Estimates, from a fitted model

For each compound: ML-estimated work function [eV]; ML-estimated Youngs modulus [gigapascals]; ML-estimated Vickers hardness H_V [GPa]; ML-estimated total thermal conductivity [W/(m K)]
Li0.98Co0.5Mn0.5O2 = 5.1, 176, 6.6, 3.47
Mn5Ir = 4.5, 220, 5.6, 12.9
Nb2SiSe4 = 4.6, 100, 4.2, 1.97
TiGe = 4.2, 196, 8, 7.8
SnGaTe = 4.6, 44.1, 1.5, 6.3
H13Au3C7N9O8 = 5.3, 20.1, 1.6, 1.73
MnBaO2 = 3.0, 88, 4.3, 2.36
Sc9SiSb3Te20 = 5.0, 55, 1.8, 0.85